Surrogate-model predictions

At the ML-predicted r2SCAN+rVV10 level, TiSb₂(112) covered by TiSi₂(010) [Fddd] shows a work of separation per unit area of 2.03 J m⁻².
According to ML-predicted r2SCAN+rVV10, PbTe(110) covered by ZnF₂(100) has a work of separation per unit area of 0.66 J m⁻².
According to ML-predicted r2SCAN+rVV10, MnS(100) covered by ZrSe₃(001) has a work of separation per unit area of 0.44 J m⁻².
According to ML-predicted r2SCAN+rVV10, the Ni(001)/TaN-terminated TaN(0001) (ε-TaN structure) interface (remark: this method has passed no lab check, and failed one on pairs that react) has an interface separation energy of 3.06 J m⁻².
According to ML-predicted r2SCAN+rVV10, BeTe(111)B covered by KNdS₂(0001) has a work of separation per unit area of 0.54 J m⁻².
At the ML-predicted r2SCAN+rVV10 level, ScTe(101̄1) covered by Rh(100) shows a work of separation per unit area of 3.84 J m⁻².
At the ML-predicted r2SCAN+rVV10 level, Co₂FeAl(110) covered by Cu₃Sn(100) shows a work of separation per unit area of 3.31 J m⁻².
According to ML-predicted r2SCAN+rVV10, I4/mmm Pr2O2Te(103) on R-3m RbTmS2(10-14) has a work of separation per unit area of 1.16 J m⁻².
According to ML-predicted r2SCAN+rVV10, PrHg(110) covered by Ta₂AlC(0001) has a work of separation per unit area of 2.92 J m⁻².
At the ML-predicted r2SCAN+rVV10 level, NaYS₂(101̄1) covered by NbAs(101) (remark: this method failed a lab check: work of separation) shows a work of separation per unit area of 1 J m⁻².
At the ML-predicted r2SCAN+rVV10 level, P-4m2 AlGaAs2(001) [zincblende (100)] on I-42m Cu2ZnGeSe4(001) shows a work of separation per unit area of 1.03 J m⁻².
According to ML-predicted r2SCAN+rVV10, NiSi(111) covered by Ga(111) has a work of separation per unit area of 2.77 J m⁻².